Properties predicted by machine learning for possibly hypothetical materials (not simulated directly)

ML-DFT (r2SCAN) run on Na₂Dy₁₅Zn₁₂Sn₆ (P-3m1) finished: interband part of Im ε(ω) at a photon energy of 1.5 eV = 24.4
ML-DFT (r2SCAN) run on Y₅Zr₄Cu₁₂Ag₂Rh (F-43m) finished: interband part of Im ε(ω) at a photon energy of 1 eV = 39.7
ML-r2SCAN+rVV10 run on NbAg₃Te₂O₂ (P-43m), at 300 K finished: wavenumber below which vibrational modes carry 90% of the heat current = 85 cm^-1
ML-r2SCAN+rVV10 run on KSrP (P4/nmm) finished: predicted lowest direct bandgap = 1.73 eV